1. CuBaO2 (P-1): ML-r²SCAN hole effective mass 4.4 m0
2. NiTe6O13 (R-3), (11-20) slab: ML-r²SCAN+U+rVV10 ionization energy 5.96 eV
3. PtN2Se2 (C2/m), neutral vacant Se site (VSe), Se-rich limit: ML-r²SCAN defect formation enthalpy ΔH_f 1.74 eV
4. Pd2Hf3 (R-3): ML-LDA bulk modulus B_0 157 GPa
5. LaCu3O4 (P1), La self-interstitial (La_{i}): ML-r²SCAN with HSE06 band edges (remark: further charges may be stable) E(+1/0) - E_VBM 1.28 eV
6. Mg4Ni5In (P4/mmm): ML-r²SCAN predicted E_g 0.00 eV
7. Ca4Ba3Sb4 (C2/m): ML-r²SCAN+rVV10 shear modulus G 17.0 GPa
8. Ag2PbSe2 (P4): ML-r²SCAN r2SCAN electronic dielectric constant 12.5
9. Zn7GaCa2 (P4mm): ML-r²SCAN intraband plasma frequency 6.48 eV
10. GaCrIrO6 (P42nm): ML-r²SCAN+U (remark: without LO-TO splitting) highest phonon wavenumber at q = 0 (without LO–TO splitting) 767 1/cm
11. V3Sb(110) on a cubic HfO2(111) substrate: ML-r²SCAN+rVV10 (remark: this method failed a lab check) work of separation (WoS) 2.59 J/m^2
12. CdCu2·2H2O (I-4m2): ML-r²SCAN+rVV10 predicted E_g 0.44 eV
13. non-crystalline In-Bi-Hf-O (cation ratio In:Bi:Hf = 50:42:8): ML-r²SCAN+rVV10 (remark: a learned potential made the glass) ρ 7.82 g/cm³
14. Sr2Fe5CoSi4SnPt (Amm2): ML-r²SCAN intraband plasma frequency 2.14 eV
15. Ag2NaI2Br (P-3m1): ML-r²SCAN+D4 shear modulus G 6.9 GPa
16. interface between Ir(111) and SrMoO3(110): ML-r²SCAN+rVV10 (remark: this method failed a lab check) interfacial cleavage energy 2.17 J/m^2